Formula & Functional & Shortest nearest-neighbor distance across the interface [Å] \\
\hline
orthorhombic CaAg (001) on a rhombohedral BaTiO$_3$ (11$\bar{2}$0) substrate & ML-r2SCAN+rVV10 & 2.20 \\
cubic GaP (110) on an orthorhombic SrZrO$_3$ (010) substrate & ML-r2SCAN+rVV10 & 1.93 \\
Fm-3m Pt(110) on P-1 In4Sn3O12(01-1) & ML-r2SCAN+rVV10 & 2.01 \\
cubic KMgF$_3$ (110) on a t-ZrO$_2$ (101) substrate & ML-r2SCAN+rVV10 & 2.08 \\